Calculated results with some random noise added

## monoclinic HfO2 (space group No. 14), F–Sr defect pair (F(O)–Sr(Hf))
approximate hybrid DFT (HSE06) results
E_bind (Fermi energy at mid-gap, positive if bound): 0.87 eV

## wurtzite GaN, Mg–H defect pair (Mg(Ga)–H(i))
approximate hybrid DFT (HSE06) results
E_bind (neutral pair from neutral constituents, positive if bound): 3.76 eV